Surrogate-model predictions for real and hypothetical materials (not first-principles results).

According to ML-r2SCAN, a (132)-oriented Ba₂CdSe₃ surface (space group Pnma, orthorhombic) has an ionization potential (IP) of 4.55 eV.